Estimates from a network trained on simulations for materials that may not exist (not first-principles results)

formula, space group, method, result
V3Ga4, P4/nmm, ML-DFT-r2SCAN, resistivity at 300 K 38.6 μΩ cm
VAlO₃, P-6m2, ML-DFT-r2SCAN, estimated band gap 0.47 eV